formula  functional  remark  n-type barrier height [eV]
MgB₂ contact to InP(001)  ML-r²SCAN with HSE06 band edges  this method failed a lab check  0.09
PtAl₂ contact to β-Ga₂O₃(001)  ML-r²SCAN with HSE06 band edges  this method failed a lab check  0.02
ScAs contact to ZnO(10-10)  ML-r²SCAN with HSE06 band edges  this method failed a lab check  -0.16
HfW₂ contact to AlGaSb₂(001)  ML-r²SCAN with HSE06 band edges  this method failed a lab check  0.47
Ca₅Ag₃ contact to ZnO(0001)  ML-r²SCAN with HSE06 band edges  this method failed a lab check  -0.33
ScB2 on β-Ga2O3(010)  ML-r²SCAN with HSE06 band edges  this method failed a lab check  0.22
YNi₃ contact to AlGaN₂(000-1)  ML-r²SCAN with HSE06 band edges  this method failed a lab check  2.06
ZrGe2 on ZnSe(001)  ML-r²SCAN with HSE06 band edges  this method failed a lab check  0.92
TaB₂ contact to c-BN(110)  ML-r²SCAN with HSE06 band edges  this method failed a lab check  3.10
MgAu contact to H-terminated diamond(110)  ML-r²SCAN with HSE06 band edges  this method failed a lab check  4.86
TaRh₃ contact to 4H-SiC(0001)  ML-r²SCAN with HSE06 band edges  this method failed a lab check  1.72
Ti₃SiC₂ contact to SiGe(001)  ML-r²SCAN with HSE06 band edges  this method failed a lab check  0.60
NiSi contact to 4H-SiC(000-1)  ML-r²SCAN with HSE06 band edges  this method failed a lab check  1.70
Ni₂Ga₃ contact to O-terminated diamond(110)  ML-r²SCAN with HSE06 band edges  this method failed a lab check  3.90
NbCr₂ contact to Si(110)  ML-r²SCAN with HSE06 band edges  this method failed a lab check  0.42
Nb₃Sn contact to AlN(0001)  ML-r²SCAN with HSE06 band edges  this method failed a lab check  2.41